Estimated by a model fitted to DFT

ML-HSE06 run on InGaZnO4 (indium gallium zinc oxide) (space group P2/m), vacancy–Ag complex (VIn–AgZn), ordered alloy phase finished: binding energy (neutral pair from neutral constituents, energy cost of separating the pair) = 0.81 eV
ML-estimated HSE06 run on sinoite (Si2N2O), Sr–F complex (SrSi–FO) finished: binding energy (Fermi energy at the valence band edge, energy cost of separating the pair) = 0.9 eV
ML-estimated HSE06 run on α-Al2O3 (space group R-3c), K–As complex (KAl–AsO) (remark: shallow levels aren't counted) finished: (2+/3+) level relative to the valence band maximum = 1.55 eV
ML-predicted HSE06 run on cubic BAs (space group F-43m), O–Fe complex (O_i–Fe_i) (remark: shallow levels aren't counted) finished: (+/2+) level relative to the valence band maximum = 0.1 eV
ML-HSE06 run on GaP (gallium phosphide), interstitial Hf diffusion, +1 charge state finished: migration barrier = 1.9 eV
ML-HSE06 run on Ge, Co–As complex (Co_i–As_Ge) finished: binding energy ((As_Ge-Co_i)^{•} formed from As_Ge^{•} + Co_i^{•} + e⁻, energy cost of separating the pair) = -0.22 eV
ML-predicted HSE06 run on zinc oxide, pair made of N incorporated on the O sublattice and B incorporated on the Zn sublattice finished: binding energy ((B_Zn-N_O)^{×} formed from B_Zn^{•} + N_O′, energy cost of separating the pair) = 1.1 eV
ML-estimated r2SCAN run on 4H-SiC, vacancy-assisted diffusion of substitutional Re on Si sites, +1 charge state finished: migration barrier = 5.32 eV
ML-r2SCAN run on HfZrO4 (space group Pc), Ta migration by the interstitial mechanism, ordered ferroelectric, charge +5 finished: migration barrier = 2.55 eV
surrogate HSE06 run on CaF2 (space group Fm-3m), Mo on Ca's site next to interstitial H finished: binding energy ((Mo_Ca-H_i)^{×} formed from Mo_Ca^{•} + H_i′, energy cost of separating the pair) = 2.14 eV
ML-estimated HSE06 run on wurtzite GaN (space group P63mc), Mn on Ga's site next to interstitial O finished: binding energy ((Mn_Ga-O_i)′ formed from Mn_Ga′ + O_i^{×}, energy cost of separating the pair) = 0.44 eV
ML-estimated HSE06 run on rutile SnO2 (space group P42/mnm), As on O's site next to a vacancy of O finished: binding energy ((As_O-V_O)^{••} formed from As_O^{×} + V_O^{••}, energy cost of separating the pair) = 1.01 eV
ML-estimated r2SCAN run on α-quartz SiO2, interstitial Ge diffusion, -2 charge state finished: migration barrier = 1.06 eV
ML-estimated HSE06 run on CdTe (cadmium telluride), vacancy–Y complex (VCd–YCd) finished: binding energy ((Y_Cd-V_Cd)^{•} formed from Y_Cd^{•} + V_Cd^{×}, energy cost of separating the pair) = 0.28 eV
estimated HSE06 run on monoclinic HfO2 (space group P2_1/c), O–Fe complex (O_i–Fe_Hf) finished: binding energy (neutral pair from neutral constituents, energy cost of separating the pair) = 0.71 eV
ML-HSE06 run on MgO (magnesium oxide), H–C complex (H_i–C_Mg) finished: binding energy (Fermi energy at the valence band edge, energy cost of separating the pair) = 0.78 eV